Values estimated by a neural network for known or invented materials (not simulated directly)

| Crystal | Space group | Case | Functional | Remark | Result |
|---|---|---|---|---|---|
| zinc in gold at 800 K | - | - | ML-DFT (r2SCAN) | - | GB segregation free energy -0.19 eV |
| Pm-3m TlCl(100) on P21/c ZrO2(110) | - | - | ML-r2SCAN+rVV10 with HSE06 band edges | - | valence-band edge of TlCl above that of ZrO2 1.28 eV |
| NaI(110)/Pt2Si(112) interface | - | - | ML-r2SCAN+rVV10 | this method failed a lab check | work of separation 0.70 J m⁻² |
| SrZn2Se3 (strontium zinc selenide) | Cc, monoclinic | - | ML-DFT (r2SCAN) | - | CBM effective mass 0.208 m0 |
| K3Cd3In2Br13 (potassium cadmium indium bromide) | P6_3/mmc, hexagonal | - | ML-r2SCAN+rVV10 | without LO-TO splitting | highest Γ-point phonon frequency 224 cm⁻¹ |
| Hg4Cd3Mg3Ca2Te8S4 (0 0 1) surface | C2, monoclinic | - | ML-RPBE | - | RPBE adsorption energy of CO -0.15 eV |
| AgSbSe | C2/m | (101) surface | ML-DFT (r2SCAN) | - | work function φ 4.78 eV |
| Y5Sb4S (1 1 2) surface | I4/m, tetragonal | - | ML-DFT (r2SCAN) | - | E_surf 0.64 J m⁻² |
| Cs4CI3 (1 1 0) surface | Cmmm, orthorhombic | - | ML-DFT (r2SCAN) | - | ionization potential 4.06 eV |
| TaAl3 contact to AlSb(001) | - | - | ML-DFT (r2SCAN) | - | interface energy 1.39 J m⁻² |
| MgV2O6(001)/ZnCr2O4(110) interface | - | - | ML-r2SCAN+rVV10 | this method failed a lab check | work of separation 1.35 J m⁻² |
| Cs2MgCdCl6 | P4/nmm | at 300 K | ML-r2SCAN+U+rVV10 | - | monoisotopic lattice thermal conductivity 1.05 W/m-K |
| Ga8SbAs7 | Pmm2 | (010) surface | ML-DFT (r2SCAN) | - | E_surf 0.62 J m⁻² |
| TlAgSr2Br6 (thallium silver strontium bromide) | R3, rhombohedral | - | ML-r2SCAN+rVV10 | - | CBM effective mass 0.71 m0 |
| ScNiRhSi2 (scandium nickel rhodium silicide) | I-4m2, tetragonal | - | ML-hybrid DFT (HSE06) | - | estimated band gap 0.00 eV |
| BaPtAlP2 | I-4m2 | - | ML-DFT (r2SCAN) | - | free-carrier plasma frequency 3.47 eV |